These calculated values have been blurred a little, so none is exact.

Evaluating the transition level ε(1+/0) measured from the VBM for Ca incorporated on the In sublattice in c-In2O3 (remark: the host may rearrange around Ca_In(+1)) with approximate PBE0 gives about 0.62 eV.
Density functional theory with approximate r²SCAN puts the transition level ε(2+/1+) measured from the VBM for N incorporated on the O sublattice complexed with Sn incorporated on the Ga sublattice in beta-Ga2O3 at 0.44 eV.
If approximate r²SCAN is used for Cl incorporated on the O sublattice complexed with N incorporated on the O sublattice in alpha-Al2O3 (remark: the host may rearrange around Cl_O–N_O(-2); at or just beyond a band edge in HSE06), the resulting transition level ε(0/2−) measured from the VBM is 7.47 eV.
With approximate HSE, the transition level ε(0/1−) measured from the VBM for B on C's site next to Mg on C's site in C (Fd-3m) is 2.07 eV.
Question: For F on O's site next to a vacancy of La in rhombohedral LaAlO3 (R-3c), what is the transition level ε(0/1−) measured from the VBM in approximate PBE0? Answer: about 1.22 eV.
For a system consisting of C incorporated on the Si sublattice complexed with S incorporated on the O sublattice in quartz (O2Si) (P3221) (remark: C_Si–S_O can rearrange into a lower defect), the approximate HSE transition level ε(0/1−) measured from the VBM is about 7.19 eV.
In this work, the transition level ε(2+/1+) measured from the VBM for As on the Ga site complexed with Sn incorporated on the Ga sublattice in zinc blende AsGa at the approximate HSE level is about 0.63 eV.
At the approximate HSE level, the transition level ε(2+/0) measured from the VBM for interstitial H next to interstitial H in α-SnO (P4/nmm) is about -0.34 eV.
We consider S incorporated on the O sublattice complexed with an interstitial Na atom in quartz (O2Si) (P3221), for which the approximate PBE0 transition level ε(0/1−) measured from the VBM is 5.9 eV.
The entry for Hf incorporated on the Si sublattice complexed with S incorporated on the O sublattice in quartz (O2Si) (P3221) (remark: Hf_Si–S_O(+3) may not be converged; the host may rearrange around Hf_Si–S_O(+2)) records the approximate r²SCAN transition level ε(3+/2+) measured from the VBM as about -0.1 eV.
With the approximate PBE0 functional, the transition level ε(3+/2+) measured from the VBM for C on O's site next to Si on Al's site in alpha-Al2O3 (R-3c) works out to 3.0 eV.
